interface of AlxGa1−xAs (x = 0.9375) with InxAl1−xP (x = 0.0625), (001) orientation, at the in-plane lattice constant of Ge by ML-HSE06 + SOC (remark: this method failed a lab check) => hole barrier from the first layer into the second 0.33 eV
interface of AlxGa1−xAs (x = 0.875) with AlAs1−xPx (x = 0.3125), (001) orientation, at the in-plane lattice constant of GaSb by ML-HSE06 + SOC (remark: this method failed a lab check) => hole barrier from the first layer into the second 0.11 eV
interface of In0.4375Ga0.5625As0.0625P0.9375 with GaSb, (001) orientation, at the in-plane lattice constant of GaAs0.25Sb0.75 by ML-HSE06 + SOC (remark: this method failed a lab check) => hole barrier from the first layer into the second -0.79 eV
interface of In0.5625Al0.1875Ga0.25As0.5P0.5 with InP, (001) orientation, at the in-plane lattice constant of InP by ML-HSE06 + SOC (remark: this method failed a lab check) => hole barrier from the first layer into the second 0.20 eV